Surrogate-model predictions (not simulated directly):

formula; symmetry; functional; Poisson's ratio ν
Ba2ScInO5; P3; ML-r²SCAN+rVV10; 0.299
Co5Cr3; Cmmm; ML-DFT (r2SCAN); 0.236
Mg5Zn5Ir2Pd4Rh4; P4/mmm, no. 123; ML-DFT (r2SCAN); 0.315
Ti3Sn2W(PO4)6; R3, no. 146; ML-r²SCAN+U; 0.201
CaLa4ScP7N4; P2/c; ML-DFT (r2SCAN); 0.267
magnesium manganese nitride (Mg3MnN3); Cmcm, no. 63; ML-DFT (r2SCAN); 0.242
RhV4Zn5; P4/mmm; ML-DFT (r2SCAN); 0.292
Y2ON; R-3m, no. 166; ML-DFT (r2SCAN); 0.227
V2Cr4S3C3; C2/c, no. 15; ML-DFT (r2SCAN); 0.191
iron oxide (FeO2); Pbca, no. 61; ML-DFT (r2SCAN); 0.303
LaCrSbO6; Cc, no. 9; ML-r²SCAN+U; 0.325
indium lutetium fluoride (InLuF6); P-31c, no. 163; ML-DFT (r2SCAN); 0.162